amorphous Si58La42 oxynitride with 6% N was studied in an ML model of a learned potential, where its density equals 4.24 g/cm³.

amorphous Si71Al25Sc4 oxide was studied in an ML model of a learned potential, where its density equals 2.34 g/cm³.

Within an ML model of a learned potential, amorphous As38Si9Te42S11 is found to have a density of 4.62 g/cm³.

Within an ML model of a learned potential, melt-quenched amorphous silicon scandium oxide (Si₀.₅₆Sc₀.₄₄O₁.₇₈) is found to have a density of 2.84 g/cm³.

amorphous Y49Mg25Si20Ti6 oxide was studied in an ML model of a learned potential, where its density equals 4.17 g/cm³.

melt-quenched amorphous Se-Ge-Te (21 at.% Ge and 16 at.% Te, balance Se) was studied in an ML model of a learned potential, where its density equals 4.28 g/cm³.

Within an ML model of a learned potential, melt-quenched amorphous Se-Ga-Si-Ge-S (18 at.% Ga, 16 at.% Si, 15 at.% Ge and 15 at.% S, balance Se) is found to have a density of 3.84 g/cm³.

amorphous Ga8Ge16Se65Te11 was studied in an ML model of a learned potential, where its density equals 4.33 g/cm³.